crystal & symmetry & system & method & remark & formation energy with Fermi level at valence band top (charge 0) [eV] \\
\hline
CuGa2AsSe2 & I-4m2 & Mg on Cu's site, in the growth that favours it most & ML-r²SCAN with HSE06 band edges & further charges may be stable & 0.71 \\
monoclinic ordered AgGaTe₁.₅Se₀.₅ & C2, no. 5 & F_Te defect, at the chemical potential limit most favorable to the defect & ML-r²SCAN+rVV10 with HSE06 band edges & further charges may be stable & 2.32 \\
CsHgBr2F & P21/m & Ba on Cs's site, in the growth that favours it most & ML-r²SCAN with HSE06 band edges & further charges may be stable & 1.43 \\
MgTi2O2(PO4)2 & P21/c & Nb on Ti's site, in the growth that favours it most & ML-r²SCAN with HSE06 band edges & further charges may be stable & 0.98 \\
orthorhombic BiCuSe₂ & Pnma, no. 62 & Vac_Cu defect, at the chemical potential limit most favorable to the defect & ML-r²SCAN+rVV10 with HSE06 band edges & further charges may be stable & 0.64 \\
hexagonal Dy₃LiGeS₇ & P6₃, no. 173 & Al_Ge defect, at the chemical potential limit most favorable to the defect & ML-r²SCAN with HSE06 band edges & further charges may be stable & 1.14 \\
tetragonal ThOSe & P4/nmm, no. 129 & I_Se defect, at the chemical potential limit most favorable to the defect & ML-r²SCAN with HSE06 band edges & further charges may be stable & 1.25 \\
chalcopyrite Ga₀.₅Al₀.₅N & - & Al_Ga defect, at the chemical potential limit most favorable to the defect & ML-r²SCAN with HSE06 band edges & further charges may be stable & 0.04 \\
orthorhombic HgZn₂S₃ & Fdd2, no. 43 & Li_Zn defect, at the chemical potential limit most favorable to the defect & ML-r²SCAN with HSE06 band edges & further charges may be stable & 1.05 \\
rhombohedral YOF & R3̄m, no. 166 & N_O defect, at the chemical potential limit most favorable to the defect & ML-r²SCAN with HSE06 band edges & further charges may be stable & 2.25 \\
tetragonal MgGeSb₂ & I4̄2d, no. 122 & Fe_Mg defect, at the chemical potential limit most favorable to the defect & ML-r²SCAN with HSE06 band edges & further charges may be stable & 1.20 \\
orthorhombic CaTi₂O₅ & Pnma, no. 62 & Oᵢ defect, at the chemical potential limit most favorable to the defect & ML-r²SCAN with HSE06 band edges & further charges may be stable & 1.91 \\
SiS2 & P21/c & Se on S's site, in the growth that favours it most & ML-r²SCAN+rVV10 with HSE06 band edges & further charges may be stable & -0.02 \\
AgInTiS4 & Imma & Ag vacancy, in the growth that favours it most & ML-r²SCAN with HSE06 band edges & further charges may be stable & 1.02 \\
orthorhombic Rb₂Pd₃Se₄ & Fddd, no. 70 & Br_Se defect, at the chemical potential limit most favorable to the defect & ML-r²SCAN+rVV10 with HSE06 band edges & further charges may be stable & 1.79 \\
Na3SbO3 & I-43m & Ni on Na's site, in the growth that favours it most & ML-r²SCAN with HSE06 band edges & further charges may be stable & 1.48 \\